Output of a DFT surrogate for possibly hypothetical materials.

1. Y3Ge5(011)/Ca4As2O(101) interface: ML-r²SCAN+rVV10 with HSE06 band edges (remark: this method failed a lab check) electron barrier 0.99 eV
2. Fm-3m TiC(100) on F-43m YNiSb(110): ML-r²SCAN+rVV10 with HSE06 band edges (remark: this method failed a lab check) electron barrier 0.14 eV